1. Rb2HgPdBr6 (space group I4/mmm, tetragonal): ML-HSE06 estimated bandgap energy 1.63 eV
2. non-crystalline Zr0.67Ti0.33: ML-r2SCAN (remark: a learned potential made the glass; the modulus is about 15% above a fully relaxed glass's) Young's modulus 68 GPa
3. ordered SiSe0.5S1.5 (space group P2_1, monoclinic): ML-r2SCAN+rVV10 Tr(κ_L)/3 of the isotopically pure material at 300 K (BTE, r2SCAN functional) 4.4 W/mK
4. Fe2Si9Ir6Pt9W (space group P4/mmm): ML-r2SCAN resistivity ρ at 300 K 24.5 micro-ohm cm
5. single-layer WS2/WSi2 (110) interface: ML-r2SCAN+rVV10 unrelaxed separation energy per unit area 0.69 J/m²
6. interface of LaxBi1−xAlO3 (x = 0.5) with LaxBi1−xGaO3 (x = 0.5), pseudomorphic on NaNbO3(001): an ML model of a dielectric-dependent hybrid+SOC (remark: this method failed a lab check) valence band offset of La0.5Bi0.5AlO3 with respect to La0.5Bi0.5GaO3 -0.47 eV
7. amorphous HfO2 with a largely disordered AlHf metal gate: ML-r2SCAN (remark: a learned potential made the glass; this method failed a lab check) effective work function of the metal on the dielectric 3.60 eV
8. PtGa2 contact on diamond (110): ML-r2SCAN with HSE06 band edges (remark: this method failed a lab check) φ_Bn 4.32 eV
9. YRh contact on SiGe (110): ML-r2SCAN interfacial energy -0.22 J/m²
10. ZnTiO3 (space group R-3, rhombohedral), point defect N_O, in the growth that favours it most: ML-r2SCAN with HSE06 band edges (remark: further charges may be stable) defect formation energy at mid-gap 2.14 eV
11. Ia-3 La2O3 (110)/F-43m SiGe (110) stack, fit 2: ML-r2SCAN+rVV10 with HSE06 band edges valence band offset of La2O3 with respect to SiGe -3.45 eV
12. LaNi3 (110) (space group I-43m, cubic): ML-r2SCAN E_surf 1.29 J/m²
13. ZnAl(InO3)F2 (space group P-62c, hexagonal), point defect V_F: ML-HSE06 (remark: further charges may be stable) (0/+) CTL above the VBM 3.91 eV
14. Fe2AlSn (space group Pmn21), (010) surface: ML-PBEsol WF 4.53 eV
15. La3NiAu (space group C2/m): ML-r2SCAN resistivity ρ at 300 K 162 micro-ohm cm
16. VZn3 contact on 3C-SiC (001): ML-r2SCAN with HSE06 band edges (remark: this method failed a lab check) φ_Bn 0.42 eV
17. Mo5AlSr2 (space group I4/mcm, tetragonal), point defect V_Mo[0], Mo-rich: ML-r2SCAN formation energy 1.74 eV
18. CrB on ZnO(10-10): ML-r2SCAN interfacial energy 2.46 J/m²
19. interface of InxGa1−xP (x = 0.4375) with InP, pseudomorphic on InP(001): ML-HSE06+SOC (remark: this method failed a lab check) conduction band offset of InP with respect to In0.4375Ga0.5625P -0.18 eV
20. W (110)/CaMoO4 (001) interface: ML-r2SCAN+rVV10 (remark: this method failed a lab check) work of interfacial separation per unit area 1.71 J/m²
21. Hf0.71Ta0.26Sc0.03O2.115 glass: ML-r2SCAN+rVV10 (remark: a learned potential made the glass) Young's modulus 136 GPa
22. interface of In0.0625Al0.875Ga0.0625N with GaN, pseudomorphic on ZnO(0001): ML-HSE06+SOC (remark: this method failed a lab check) valence band offset of In0.0625Al0.875Ga0.0625N with respect to GaN -0.45 eV
23. HfSn2O6 (space group Pmma), (001) surface, from the bulk band edges: ML-r2SCAN ionization potential (IP) 7.71 eV
24. RbVPbSe2S2 (space group P3m1, trigonal), point defect Vac_S, in the growth that favours it most: ML-r2SCAN+rVV10 with HSE06 band edges (remark: further charges may be stable) defect formation energy at mid-gap 1.41 eV